formula; symmetry; case; theory; remark; result
non-crystalline (SnO2)0.81(SiO2)0.13(ZnO)0.06; -; -; ML-r2SCAN; a learned potential made the glass; zero-frequency dielectric constant 13
RbAgMnH6; P312; -; ML-r²SCAN+U+rVV10; -; ΔH_f -0.1 eV/atom
Zn0.9375Cd0.0625S0.125Te0.875/GaAs0.5Sb0.5 on Ge(110); -; -; ML-HSE06 + spin-orbit coupling; this method failed a lab check; conduction band offset (GaAs0.5Sb0.5 relative to Zn0.9375Cd0.0625S0.125Te0.875) -0.3 eV
NiGa on 3C-SiC(001); -; -; ML-r2SCAN; -; interface energy 1.4 J/m^2
non-crystalline (MgO)0.667(Ga2O3)0.333; -; -; ML-r2SCAN; a learned potential made the glass; zero-frequency dielectric constant 11
Sc2Ga3Fe3N8; C2/c; for T = 300 K; ML-r2SCAN; -; isotopically pure lattice thermal conductivity 22 W/(m·K)
CuMgGeVO6; P-1; -; ML-r²SCAN+U; -; effective mass of holes 9 mₑ
CuSi2P3; Imm2; interchange of one Cu atom and one Si atom, charge: 0; ML-r2SCAN; -; energy cost of swapping two nearby atoms 1.4 eV
ZrNbRu4AlSn; Pmma; -; ML-r²SCAN+rVV10; -; elastic shear modulus 119 GPa
GeB3(211); Imma; -; ML-r2SCAN; -; VBM depth below vacuum 5.0 eV
PdP2O6; C2/m; (111) surface, from the bulk band edges; ML-HSE06; -; VBM depth below vacuum 8.8 eV
Na2Pb(AlO3)2(0001); R-3; -; ML-r2SCAN; -; VBM depth below vacuum 3.8 eV
Ga0.375In0.625As/Zn0.4375Cd0.5625S0.6875Te0.3125 interface, (001) orientation, at the in-plane lattice constant of Zn0.375Cd0.625Se; -; -; ML-HSE06 + spin-orbit coupling; this method failed a lab check; conduction band offset (Zn0.4375Cd0.5625S0.6875Te0.3125 relative to In0.625Ga0.375As) 0.5 eV
Fe20TiO32; R32; -; ML-r²SCAN+U; -; elastic shear modulus 71 GPa
La2CdO4; Cmce; -; ML-r²SCANh; -; optical permittivity ε_opt 4.3
DyV6Se8(10-11); R-3; -; ML-r2SCAN; -; work function φ 4.4 eV